Values estimated by a neural network for possibly hypothetical materials

Q: What does ML-r2SCAN+rVV10 with HSE06 band edges give for Cmcm SrSn(111) on Pnma BaH2(001), fit 4 (remark: this method failed a lab check)?
A: The Schottky barrier height for electrons is 1.22 eV.

Q: What does ML-r2SCAN+rVV10 with HSE06 band edges give for Fm-3m TiN(100) on P63/mmc Zr2N2S(10-10), fit 2 (remark: this method failed a lab check)?
A: The Schottky barrier height for electrons is 0.00 eV.

Task: estimate the ML-r2SCAN+rVV10 with HSE06 band edges result for P63/mmc Zr2InN(0001) on Fm-3m CaS(100) (remark: this method failed a lab check).
Answer: Schottky barrier height for electrons 0.14 eV

Task: estimate the ML-r2SCAN+rVV10 with HSE06 band edges result for TaNi₃(100) (Pmmn) deposited on HfSiO₄(110) (I4₁/amd) (remark: this method failed a lab check).
Answer: Schottky barrier height for electrons 2.50 eV

Task: estimate the ML-r2SCAN+rVV10 with HSE06 band edges result for ThIr₅(10-10) (P6/mmm) deposited on Sr₃P₂O₈(0001) (R-3m) (remark: this method failed a lab check).
Answer: Schottky barrier height for electrons 3.33 eV

Q: What does ML-r2SCAN+rVV10 with HSE06 band edges give for LaSb(100) (Fm-3m) deposited on NdAlO₃(10-11) (R-3c) (remark: this method failed a lab check; 4f levels left out)?
A: The Schottky barrier height for electrons is 1.37 eV.

Task: estimate the ML-r2SCAN+rVV10 with HSE06 band edges result for P63/mmc Mg(0001) on P6222 CrSi2(10-10) (remark: this method failed a lab check).
Answer: Schottky barrier height for electrons 1.06 eV

Q: What does ML-r2SCAN+rVV10 with HSE06 band edges give for YMg(110) (Pm-3m) deposited on NaInSe₂(10-14) (R-3m) (remark: this method failed a lab check)?
A: The Schottky barrier height for electrons is -0.19 eV.

Q: What does ML-r2SCAN+rVV10 with HSE06 band edges give for BaPd(111) (Cmcm) deposited on CdCN₂(01-12) (R-3m), lattice match 2 (remark: this method failed a lab check)?
A: The Schottky barrier height for electrons is 1.54 eV.

Q: What does ML-r2SCAN+rVV10 with HSE06 band edges give for Al(100) (Fm-3m) deposited on InPO₄(010) (Cmcm) (remark: this method failed a lab check)?
A: The Schottky barrier height for electrons is 1.02 eV.

Task: estimate the ML-r2SCAN+rVV10 with HSE06 band edges result for Nb₃Sn(110) (Pm-3n) deposited on WS₂(0001) (P6₃/mmc) (remark: this method failed a lab check).
Answer: Schottky barrier height for electrons 0.66 eV

Task: estimate the ML-r2SCAN+rVV10 with HSE06 band edges result for NiAs(10-10) (P6₃/mmc) deposited on HfSiO₄(101) (I4₁/amd), lattice match 2 (remark: this method failed a lab check).
Answer: Schottky barrier height for electrons 4.82 eV

Task: estimate the ML-r2SCAN+rVV10 with HSE06 band edges result for Pnnm PtGe2(110) on R-3m Ba3Nb2O8(01-12), fit 3 (remark: this method failed a lab check).
Answer: Schottky barrier height for electrons 2.14 eV

Q: What does ML-r2SCAN+rVV10 with HSE06 band edges give for LuRh₂(100) (Fd-3m) deposited on NdOCl(001) (P4/nmm) (remark: this method failed a lab check; 4f levels left out)?
A: The Schottky barrier height for electrons is 1.86 eV.

Task: estimate the ML-r2SCAN+rVV10 with HSE06 band edges result for IrO₂(100) (P4₂/mnm) deposited on NaI(100) (Fm-3m), lattice match 2 (remark: this method failed a lab check).
Answer: Schottky barrier height for electrons 2.58 eV

Task: estimate the ML-r2SCAN+rVV10 with HSE06 band edges result for I4/mmm ZrH2(101) on Cmc21 BaMgF4(010), fit 2 (remark: this method failed a lab check).
Answer: Schottky barrier height for electrons 2.12 eV

Q: What does ML-r2SCAN+rVV10 with HSE06 band edges give for MgCu₂(100) (Fd-3m) deposited on HfO₂(100) (P4₂/nmc), lattice match 3 (remark: this method failed a lab check)?
A: The Schottky barrier height for electrons is 1.91 eV.

Task: estimate the ML-r2SCAN+rVV10 with HSE06 band edges result for Co₂FeSi(111) (Fm-3m) deposited on BiPO₄(10-10) (P3₁21) (remark: this method failed a lab check).
Answer: Schottky barrier height for electrons 1.89 eV

Q: What does ML-r2SCAN+rVV10 with HSE06 band edges give for Pnnm CrB4(001) on I41/amd ZrSiO4(110) (remark: this method failed a lab check)?
A: The Schottky barrier height for electrons is 1.76 eV.

Task: estimate the ML-r2SCAN+rVV10 with HSE06 band edges result for TaSe₃(001) (P2₁/m) deposited on AlSb(110) (F-43m) (remark: this method failed a lab check).
Answer: Schottky barrier height for electrons 0.99 eV

Task: estimate the ML-r2SCAN+rVV10 with HSE06 band edges result for Pm-3m BaMoO3(100) on Pca21 ZrO2(100) (remark: this method failed a lab check).
Answer: Schottky barrier height for electrons 1.45 eV

Task: estimate the ML-r2SCAN+rVV10 with HSE06 band edges result for MnBi(10-10) (P6₃/mmc) deposited on SiC(110) (F-43m) (remark: this method failed a lab check).
Answer: Schottky barrier height for electrons 0.51 eV

Task: estimate the ML-r2SCAN+rVV10 with HSE06 band edges result for Fd-3m LiZn(110) on F-43m ScNiSb(110) (remark: this method failed a lab check).
Answer: Schottky barrier height for electrons 0.25 eV

Task: estimate the ML-r2SCAN+rVV10 with HSE06 band edges result for NiSi₂(110) (Fm-3m) deposited on AgScO₂(0001) (R-3m), lattice match 2 (remark: this method failed a lab check).
Answer: Schottky barrier height for electrons 2.93 eV

Task: estimate the ML-r2SCAN+rVV10 with HSE06 band edges result for P6/mmm YGa2(0001) on F-43m BAs(111)B, fit 2 (remark: this method failed a lab check).
Answer: Schottky barrier height for electrons 1.16 eV

Q: What does ML-r2SCAN+rVV10 with HSE06 band edges give for Fm-3m TiC(100) on Cc Cu2SiSe3(010) (remark: this method failed a lab check)?
A: The Schottky barrier height for electrons is 0.82 eV.

Task: estimate the ML-r2SCAN+rVV10 with HSE06 band edges result for Ti₃Al(0001) (P6₃/mmc) deposited on Y₃TaO₇(110) (C222₁) (remark: this method failed a lab check).
Answer: Schottky barrier height for electrons 0.57 eV

Task: estimate the ML-r2SCAN+rVV10 with HSE06 band edges result for FeAl₆(100) (Cmcm) deposited on Ca₂ZnN₂(001) (I4/mmm) (remark: this method failed a lab check).
Answer: Schottky barrier height for electrons 0.39 eV

Q: What does ML-r2SCAN+rVV10 with HSE06 band edges give for Ti₂AlC(0001) (P6₃/mmc) deposited on Ca₂Si(011) (Pnma), lattice match 2 (remark: this method failed a lab check)?
A: The Schottky barrier height for electrons is 0.27 eV.

Task: estimate the ML-r2SCAN+rVV10 with HSE06 band edges result for WC(10-10) (P-6m2) deposited on AgInO₂(01-12) (R-3m) (remark: this method failed a lab check).
Answer: Schottky barrier height for electrons 0.05 eV

Task: estimate the ML-r2SCAN+rVV10 with HSE06 band edges result for TaC(100) (Fm-3m) deposited on Ba₃In₂O₆(001) (I4/mmm) (remark: this method failed a lab check).
Answer: Schottky barrier height for electrons -0.37 eV

Q: What does ML-r2SCAN+rVV10 with HSE06 band edges give for PtTe₂(0001) (P-3m1) deposited on YSF(001) (P4/nmm) (remark: this method failed a lab check)?
A: The Schottky barrier height for electrons is 0.05 eV.